crystal  space group  case  method  remark  result
YBe2B13  C2/m  (101) surface  ML-r2SCAN meta-GGA  -  vacuum work function 4.4 eV
Ga70Co15Ni8Ta7 glass  -  -  ML-r2SCAN meta-GGA  a learned potential made the glass  density 8.1 g/cm³
orthorhombic Al4PdC2  Cmcm, no. 63  -  ML-r2SCAN meta-GGA  -  E_f -0.3 eV per atom
YO(NO3)  Aem2  -  ML-r2SCAN meta-GGA  -  shear modulus of elasticity 30 GPa
rhombohedral NiGaO3  R-3, no. 148  (11-20) face  ML-r2SCAN meta-GGA  -  surface formation energy 1.5 J m-2
Si0.71Ta0.25Mg0.04O1.816N0.18 glass  -  -  an ML model of a learned potential  -  density 3.6 g/cm³
monoclinic Ba4In2O7  P2_1/c, no. 14  -  ML-r2SCAN meta-GGA  -  shear modulus of elasticity 26 GPa
tetragonal Ba4Zr3O10  I4/mmm, no. 139  potassium at the barium position (K_Ba)  ML-r²SCAN with HSE06 band edges  further charges may be stable  transition level ε(1-/0) measured from the VBM 0.8 eV
amorphous Si50Mg26Mo24 oxide  -  -  ML-r²SCAN+rVV10  a learned potential made the glass  elastic modulus 66 GPa
amorphous Zr61W22Si17  -  -  ML-r2SCAN meta-GGA  a learned potential made the glass; the modulus is about 15% above a fully relaxed glass's  elastic modulus 113 GPa
In impurity in Ag at T = 800 K  -  -  ML-r2SCAN meta-GGA  -  Gibbs energy of GB segregation -0.1 eV
cubic AgVF6  Fm-3m, no. 225  (111) face, from the bulk band edges  ML-HSE06 hybrid DFT  -  ionization energy 8.6 eV
triclinic Ba2Fe4TeS7  P1, no. 1  -  ML-r2SCAN meta-GGA  without LO-TO splitting  ω_max(Γ) 395 cm^-1
fcc Pt  -  V in dilute solid solution  ML-r2SCAN meta-GGA  -  solution energy relative to the elemental solute -2.6 eV
R-3m SrSn2As2(0001) on P63/mmc MoTe2(0001)  -  -  ML-r²SCAN+rVV10  this method failed a lab check  separation work 0.3 J m-2
LaCuO3  C2/m  neutral O vacancy, O-rich  ML-r²SCAN+U  -  ΔEf 1.2 eV
junction between GaAs1−xPx (x = 0.375) and InSb on GaP(001)  -  -  ML-HSE06+SOC  this method failed a lab check  valence band discontinuity ΔEv (positive if higher in GaAs0.625P0.375) -1.6 eV
junction between Ba0.5Pb0.5Hf0.25Sn0.75O3 and BiLuO3 on PrScO3(001)  -  -  an ML model of a dielectric-dependent hybrid+SOC  this method failed a lab check  conduction band discontinuity ΔEc (positive if higher in BiLuO3) 0.4 eV
junction between SrSnO3 and BaSnxTi1−xO3 (x = 0.25) on GdScO3(001)  -  -  an ML model of a dielectric-dependent hybrid+SOC  this method failed a lab check  conduction band discontinuity ΔEc (positive if higher in BaSn0.25Ti0.75O3) -0.3 eV
triclinic Na2Ba(SeO4)2·2H2O  P-1, no. 2  for T = 300 K  ML-r2SCAN meta-GGA  -  phonon thermal conductivity of the isotopically pure crystal 1.2 W/m-K
rhombohedral OsSe2  R-3m, no. 166  -  ML-r2SCAN meta-GGA  -  predicted energy band gap 0.0 eV
double-layer CoSe  -  -  ML-r²SCAN+rVV10  this method failed a lab check  interfacial work of separation 0.38 J m-2
cubic Th3GeO8  P-43m, no. 215  -  ML-r2SCAN meta-GGA  -  isotope-pure κph at T = 300 K, averaged over directions (BTE, r2SCAN) 7 W/m-K
Cs5BiO4F2  Amm2  -  ML-r²SCAN+rVV10  -  E_f -1.9 eV per atom
cubic ZnSc16Ge7Te32  P-43m, no. 215  (100) face  ML-r2SCAN meta-GGA  -  ionization energy 4.8 eV
(SiO2)0.548(K2O)0.178(Na2O)0.096(GeO2)0.178 glass  -  -  ML-r²SCAN+rVV10  a learned potential made the glass  elastic modulus 40 GPa
amorphous SiO2–HfO2 dielectric stack incorporating a layer of Ac–Lu–O with cation fractions of 50% Ac and 50% Lu  -  -  ML-r2SCAN meta-GGA  a learned potential made the glass; this method failed a lab check; the HfO2 is largely crystalline  ΔVT -0.43 V
monoclinic Rb2Sr2Mn2Bi2F5  C2/m, no. 12  -  ML-r2SCAN meta-GGA  -  effective mass (holes) 0.8 m_e
tetragonal BeHg4Ge2Te6S  I-4, no. 82  niobium at the tellurium position (Nb_Te)  ML-r²SCAN+rVV10 with HSE06 band edges  further charges may be stable  transition level ε(0/1+) measured from the VBM 0.2 eV
monoclinic PbUCl6  C2/c, no. 15  -  ML-r²SCAN+rVV10  -  predicted energy band gap 1.0 eV
tetragonal MgBeSn2As4  I-4, no. 82  silver at the magnesium position (Ag_Mg)  an ML model of the study of a defect (r²SCAN+rVV10, against HSE06's band edges)  further charges may be stable  defect formation enthalpy at mid-gap EF under the growth conditions most favourable to the defect 0.6 eV
MnPt3 on AlN(000-1)  -  -  ML-r²SCAN with HSE06 band edges  this method failed a lab check  n-type Schottky barrier 3.2 eV